Estimated by a model fitted to DFT

Cmcm ScGe(001) on top of I4/mmm RbAgO(101) by ML-r2SCAN+rVV10 (remark: this method failed a lab check: work of separation) => work of separation 1.38 J m-2
Be(0001) on Mo2C(111) (ζ-Fe2N structure) by ML-r2SCAN+rVV10 (remark: this method has passed no lab check, and failed one on pairs that react) => work of separation 3.14 J m-2
Pm-3n Nb3Au(110) on top of Cmcm Nb2B3(010) by ML-r2SCAN+rVV10 => work of separation 4.7 J m-2
I4/mcm Ta2Ni(211) on top of P6_3/mmc Hf2S(0001) by ML-r2SCAN+rVV10 => work of separation 4.28 J m-2
Cu(001)/HfSi(210) stack by ML-r2SCAN+rVV10 (remark: this method has passed no lab check, and failed one on pairs that react) => work of separation 3.21 J m-2
R-3m LiRhO2(0001) on top of I-42d CuAlTe2(103) by ML-r2SCAN+rVV10 => work of separation 0.56 J m-2
P6_3/mcm Ta5N6(0001) on top of P6_3mc MgTe(10-10) by ML-r2SCAN+rVV10 (remark: this method failed a lab check: work of separation) => work of separation 1.37 J m-2
Pnma Ba3GeO(010) on top of F-43m AlP(100) by ML-r2SCAN+rVV10 => work of separation 1.86 J m-2
I4/mcm Ir3Si(110) on C2/m As2Te3(001) by ML-r2SCAN+rVV10 (remark: this method failed a lab check: work of separation) => work of separation 3.13 J m-2
Fm-3m Ir(110) on top of P4/nmm SmSF(001) by ML-r2SCAN+rVV10 (remark: this method failed a lab check: work of separation) => work of separation 2.08 J m-2
Mg(0001)/C54-structured TiSi2(111) stack by ML-r2SCAN+rVV10 (remark: this method has passed no lab check, and failed one on pairs that react) => work of separation 1.45 J m-2
P6/mmm BaAg5(10-10) on top of Pnma Ni2Si(001) by ML-r2SCAN+rVV10 => work of separation 2.16 J m-2
Pm-3m LaZn(110) on P213 OsSi(110) by ML-r2SCAN+rVV10 (remark: this method failed a lab check: work of separation) => work of separation 3.27 J m-2
Pnma LaAsTe(100) on P4/mmm Ca3BN3(110) by ML-r2SCAN+rVV10 => work of separation 0.85 J m-2
C2/m NbSb2(10-1) on top of I4/mmm Hf3Te2(001) by ML-r2SCAN+rVV10 => work of separation 0.4 J m-2
Fm-3m InTe(111) on top of Pnma Nb2C(100) by ML-r2SCAN+rVV10 => work of separation 2.26 J m-2
CuZn(110)/Li3PO4(110) stack by ML-r2SCAN+rVV10 (remark: this method failed a lab check: a work of adhesion's change between two substrates) => work of separation 0.48 J m-2
P2_1/m Ir4Si5(001) on top of P6/mmm LaZn5(0001) by ML-r2SCAN+rVV10 => work of separation 2.75 J m-2
Fm-3m PtIn2(110) on top of P2_13 FeSi(110) by ML-r2SCAN+rVV10 (remark: this method failed a lab check: work of separation) => work of separation 2.94 J m-2
P63/mmc Ti2GaC(0001) on R-3c LaAlO3(10-14) by ML-r2SCAN+rVV10 (remark: this method failed a lab check: work of separation) => work of separation 2.48 J m-2
P3_112 V6C5(0001) on top of Fd-3m Si(111) by ML-r2SCAN+rVV10 (remark: this method failed a lab check: work of separation) => work of separation 3.37 J m-2
Pm-3m Sc3InN(100) on Fd-3m MgRh2O4(100) by ML-r2SCAN+rVV10 (remark: this method failed a lab check: work of separation) => work of separation 6.14 J m-2
Pm-3m ZrRu(110) on Fd-3m Si(110) by ML-r2SCAN+rVV10 (remark: this method failed a lab check: work of separation) => work of separation 3.85 J m-2
P63/mmc PtSn(10-10) on P4/mmm SrNb4O6(001) by ML-r2SCAN+rVV10 => work of separation 1.38 J m-2
P6_3/mmc VP(10-10) on top of Imma BaAg2(112) by ML-r2SCAN+rVV10 => work of separation 1.57 J m-2
Fm-3m CdF2(111) on top of Cmcm BaPdS2(010) by ML-r2SCAN+rVV10 => work of separation 0.68 J m-2
Pbam Y4C5(010) on I4/m Nb5Se4(110) by ML-r2SCAN+rVV10 => work of separation 2.01 J m-2
Pm-3m TiRe(100) on Pmn21 Ag3PS4(100) by ML-r2SCAN+rVV10 (remark: this method failed a lab check: work of separation) => work of separation 3.34 J m-2
P4_2/mnm MoO2(101) on top of P6_3/mmc Ta2AlC(0001) by ML-r2SCAN+rVV10 => work of separation 3.92 J m-2
Cmcm Zr3AlN(001) on Fm-3m HfN(100) by ML-r2SCAN+rVV10 => work of separation 2.59 J m-2
P63/mmc Ti2GaN(0001) on R-3m Sb2Te3(0001) by ML-r2SCAN+rVV10 (remark: this method failed a lab check: work of separation) => work of separation 2.21 J m-2
C2/m Ni3Sn4(100) on I41/amd Mg2NF(100) by ML-r2SCAN+rVV10 (remark: this method failed a lab check: work of separation) => work of separation 1.65 J m-2